## Pt3Ga7 [Im-3m], neutral Ga vacancy, Ga-rich
ML-r²SCAN results
change of net moment: 0.00 μB

## FeNi₃ [Pm3̄m, cubic], neutral Fe monovacancy, Fe-rich growth conditions
ML-r²SCAN results
change of net moment: -3.52 μB

## Cu₃Al [Fm3̄m, cubic], neutral Al monovacancy, Al-rich growth conditions
ML-r²SCAN results
change of net moment: 0.00 μB

## Cd2GeN4 [Pnma], neutral Ge vacancy, Ge-rich
ML-r²SCAN results
change of net moment: 0.00 μB

## BaP2O6 [Pnma], neutral P vacancy, P-rich
ML-r²SCAN results
change of net moment: 1.01 μB

## MgSe [P63/mmc], neutral Se vacancy, Se-rich
ML-r²SCAN results
change of net moment: 0.00 μB

## YNi₂Ru₂C [I4/mmm, tetragonal], neutral Y monovacancy, Y-rich growth conditions
ML-r²SCAN results
change of net moment: 0.12 μB

## Zr₄MnAs₂ [I4/mcm, tetragonal], neutral Zr monovacancy, Zr-rich growth conditions
ML-r²SCAN results
change of net moment: 0.69 μB

## V4CAl2 [P-62m], neutral Al vacancy, Al-rich
ML-r²SCAN results
change of net moment: 0.01 μB

## Ti₃CaV₂O₉ [C2/c, monoclinic], neutral Ca monovacancy, Ca-rich growth conditions
ML-r²SCAN results
change of net moment: 0.04 μB

## MgPd2In [Fm-3m], neutral Pd vacancy, Pd-rich
ML-r²SCAN results
change of net moment: 0.00 μB

## Mg₁₁V₆O₂₆ [P1̄, triclinic], neutral vanadium monovacancy, V-rich growth conditions
ML-r²SCAN results
change of net moment: 1.00 μB

## Sr2B6O11 [P21/c], neutral B vacancy, B-rich
ML-r²SCAN results
change of net moment: 0.98 μB

## V3P [P4/mmm], neutral P vacancy, P-rich
ML-r²SCAN results
change of net moment: 0.00 μB

## Sc₃Ag₂Al₇ [R3̄m, rhombohedral], neutral Sc monovacancy, Sc-rich growth conditions
ML-r²SCAN results
change of net moment: 0.00 μB

## SrNiNb₂O₇ [P2₁/c, monoclinic], neutral Nb monovacancy, Nb-rich growth conditions
ML-r2SCAN+U results
change of net moment: 1.00 μB

## MgTa₂F₁₂ [P1̄, triclinic], neutral F monovacancy, F-rich growth conditions
ML-r2SCAN+rVV10 results
change of net moment: 1.01 μB

## Y₂P₄O₁₃ [C222₁, orthorhombic], neutral P monovacancy, P-rich growth conditions
ML-r²SCAN results
change of net moment: 1.01 μB

## Cu2HgIn2O5 [Cm], neutral O vacancy, O-rich
ML-r²SCAN results
change of net moment: -0.01 μB

## MgSiN₂ (magnesium silicon nitride) [Pna2₁, orthorhombic], neutral Mg monovacancy, Mg-rich growth conditions
ML-r²SCAN results
change of net moment: 2.21 μB

## Mg₂TaO₄ [I4₁/amd, tetragonal], neutral O monovacancy, O-rich growth conditions
ML-r²SCAN results
change of net moment: 0.00 μB

## BaTaO₃ [Pm3̄m, cubic], neutral Ta monovacancy, Ta-rich growth conditions
ML-r²SCAN results
change of net moment: -0.02 μB

## Sb₈O₉S₃ [P1̄, triclinic], neutral S monovacancy, S-rich growth conditions
ML-r2SCAN+rVV10 results
change of net moment: -0.01 μB

## MnTe2 [Pnnm], neutral Mn vacancy, Mn-rich
ML-r²SCAN results
change of net moment: 2.45 μB